Machine-learning estimates, not calculations

Q: What does surrogate r²SCAN+rVV10 give for a RuAl(110)/TlBr(110) stack (remark: this method failed a lab check: work of separation)?
A: The work of separation is 1 J/m².

Task: estimate the surrogate r²SCAN+rVV10 result for a CoGe2(110)/Au(110) stack.
Answer: work of separation 2.6 J/m²

Q: What does surrogate r²SCAN+rVV10 give for P4/nmm WO3(001) on P63mc GaN(11-20)?
A: The work of separation is 0.8 J/m².

Q: What does surrogate r²SCAN+rVV10 give for a Ru5Si3(110)/CoGe2(111) stack?
A: The work of separation is 3.5 J/m².

Task: estimate the surrogate r²SCAN+rVV10 result for Si-terminated RuSi(111) covered by Ti(0001) (remark: this method has passed no lab check, and failed one on pairs that react).
Answer: work of separation 4.3 J/m²

Task: estimate the surrogate r²SCAN+rVV10 result for P-6m2 LiPd(0001) on Pm-3m UO3(110) (remark: this method failed a lab check: work of separation).
Answer: work of separation 2.7 J/m²

Task: estimate the surrogate r²SCAN+rVV10 result for Pm-3n Nb3Te(110) on C2221 Y3TaO7(100) (remark: this method failed a lab check: work of separation).
Answer: work of separation 2.4 J/m²

Q: What does surrogate r²SCAN+rVV10 give for a Ti2O(10-10)/Mo3Si(100) stack?
A: The work of separation is 5.4 J/m².

Task: estimate the surrogate r²SCAN+rVV10 result for P63/mmc La(0001) on Fm-3m HfC(100).
Answer: work of separation 2.2 J/m²

Q: What does surrogate r²SCAN+rVV10 give for a NbB2(0001)/Pt2Ge3(100) stack?
A: The work of separation is 4 J/m².

Q: What does surrogate r²SCAN+rVV10 give for Bi(0001) on Ni2Si(101) (Co2Si structure) (remark: this method has passed no lab check, and failed one on pairs that react)?
A: The work of separation is 1.5 J/m².

Q: What does surrogate r²SCAN+rVV10 give for Sn-terminated SrSnO3(010) covered by Pd(111) (remark: this method failed a lab check: a work of adhesion's change between two substrates)?
A: The work of separation is 1.8 J/m².

Task: estimate the surrogate r²SCAN+rVV10 result for Pbca PdS2(001) on Cmcm DyCl3(001).
Answer: work of separation 0.2 J/m²

Task: estimate the surrogate r²SCAN+rVV10 result for a TiSi2(001) [Fddd]/Ti2GaC(0001) stack.
Answer: work of separation 4.3 J/m²

Task: estimate the surrogate r²SCAN+rVV10 result for Pmmn Cu3Sn(100) on Pm-3m NbIr3(110).
Answer: work of separation 3.9 J/m²

Task: estimate the surrogate r²SCAN+rVV10 result for PtSi(011) covered by CuPd(110) (remark: this method has passed no lab check, and failed one on pairs that react).
Answer: work of separation 3.2 J/m²

Q: What does surrogate r²SCAN+rVV10 give for a BaBr2(001)/Mg2Sn(111) stack?
A: The work of separation is 0.7 J/m².

Task: estimate the surrogate r²SCAN+rVV10 result for a ThO2(111)/MgBr2(0001) stack.
Answer: work of separation 0.3 J/m²

Task: estimate the surrogate r²SCAN+rVV10 result for a Hf3Te2(001)/K2Se(110) stack (remark: this method failed a lab check: work of separation).
Answer: work of separation 0.3 J/m²

Q: What does surrogate r²SCAN+rVV10 give for a NbAs(101)/MgPd(110) stack?
A: The work of separation is 2.3 J/m².

Task: estimate the surrogate r²SCAN+rVV10 result for Fd-3m MgSc2S4(110) on P21/m HfSe3(001).
Answer: work of separation 0.3 J/m²

Task: estimate the surrogate r²SCAN+rVV10 result for a FeNi(101)/Ti3InN(111) stack.
Answer: work of separation 4 J/m²

Q: What does surrogate r²SCAN+rVV10 give for P42/mnm SnO2(100) on Pm-3m Ca3BiN(100)?
A: The work of separation is 1.7 J/m².

Q: What does surrogate r²SCAN+rVV10 give for P63/mmc Ta4AlC3(0001) on P-1 HfZrO4(001) [baddeleyite (001)] (remark: this method failed a lab check: work of separation)?
A: The work of separation is 2.6 J/m².